Surrogate-model predictions

ML-r2SCAN+rVV10 gives CdCN2(01-12) on a SrCO3(101) substrate a W_sep of 0.6 J m⁻².
ML-r2SCAN+rVV10 predicts that CoSi(110) on an AgAlTe2(110) substrate (remark: this method failed a lab check: work of separation) has a W_sep of 1.13 J m⁻².
ML-r2SCAN+rVV10 gives P63/mmc Ti2GaN(0001) on Pm-3m TbHg(110) a W_sep of 3.23 J m⁻².
ML-r2SCAN+rVV10 predicts that P63/mmc Ti(10-11) on R-3m Pt3Te4(0001) has a W_sep of 2.42 J m⁻².
ML-r2SCAN+rVV10 predicts that YZn(100) on a Sr(10-10) substrate has a W_sep of 1.59 J m⁻².
ML-r2SCAN+rVV10 gives PdCu3(111) on a WSi2(110) substrate a W_sep of 3.76 J m⁻².
ML-r2SCAN+rVV10 gives In(101) on a hexagonal La(0001) substrate a W_sep of 2.05 J m⁻².
ML-r2SCAN+rVV10 gives P-3m1 La2O2S(0001) on R-3m Bi2Se3(0001) a W_sep of 0.44 J m⁻².